Approximate values: calculated results with some random noise added.

With exchange and correlation described by approximate DFT-r2SCAN, the E(d = 3.56 Å) − E(nearest pair) for q = 0 (lowest found) for a Ca_Al-F_O pair in alpha-Al2O3 is 0.53 eV.
If you need the ΔE_seg per defect for Σ7(123) Mo GB (form 2) + O_i (site 3), approximate r²SCAN (Ansatz, relaxing) gives -3.03 eV.
The VBO (CaO2 relative to MgSe2) obtained with approximate r²SCAN+rVV10 with HSE06 band edges for I4/mmm CaO2(001) on Pa-3 MgSe2(100) is -0.16 eV.
We report the approximate PBE0 charge-state transition level (1-/2-) referenced to the VBM for Be on B's site next to Mg on B's site in BN (F-43m) as 2.3 eV.
Entry for a P_Ge-H_i pair in hexagonal GeO2 (remark: the host may rearrange around P_Ge–H_i(0)): approximate DFT-HSE06 E_b (neutral pair from neutral constituents, energy released on pairing) = 2.0 eV.
In the approximate r²SCAN (Ansatz, mesh ang: 32) description of the Co Σ5(100) twist GB with interstitial F at site 3 and with C and B substituted at the loose and tight sites respectively, the ΔE_seg per defect is about -1.20 eV.
With exchange and correlation described by approximate DFT-HSE06, the E_b (neutral pair from neutral constituents, energy released on pairing) for Ag on Zn's site next to Al on Zn's site in zinc-blende ZnS (F-43m) is 3.23 eV.
As for interstitial sodium at the interface of Si0.5Ge0.5 grown on (001)-oriented germanium (2D concentration of 1.55×10¹⁴ atoms per cm²) (remark: the alloy is an ordered stand-in), the interstitial energy in the germanium interior with respect to the main interface site with approximate DFT-r2SCAN comes out at about 0.10 eV.
According to approximate DFT-HSE06, the metastable charge-state transition level (2-/3-) under the CBM for an Al_Zr-Sr_Hf pair in monoclinic HfZrO4 (Pc, ordered alloy) equals about 3.83 eV.
For the GaP/AlP1−xSbx (x = 0.0625) heterojunction, coherently strained to (001)-oriented GaP, we find the approximate HSE06+SOC VBO (GaP relative to AlP0.9375Sb0.0625) to be about 0.07 eV.
With exchange and correlation described by approximate DFT-HSE06, the E_b (neutral pair from neutral constituents, energy released on pairing) for an Al_Ge-Sb_Ge pair in diamond-cubic Ge (Fd-3m) is about 1.36 eV.
